Learned estimates of DFT results for possibly hypothetical materials (not first-principles results)

Crystal & Functional & Remark & Schottky barrier to the conduction band [eV] \\
\hline
Nb₅Se₄(100) (I4/m) contact on Cu₃PSe₄(110) (Pmn2₁) & ML-r2SCAN+rVV10 with HSE06 band edges & this method failed a lab check & 0.4 \\
W₂B(101) (I4/mcm) contact on Dy₂O₃(110) (Ia-3) & ML-r2SCAN+rVV10 with HSE06 band edges & this method failed a lab check; 4f levels left out & 1.5 \\
Fd-3m PrMg2(100) on F-43m GaSb(100) & ML-r2SCAN+rVV10 with HSE06 band edges & this method failed a lab check; 4f levels left out & 0.4 \\
Pt₃Si(10-1) (C2/m) contact on WO₃(001) (P4/nmm) & ML-r2SCAN+rVV10 with HSE06 band edges & this method failed a lab check & -0.6 \\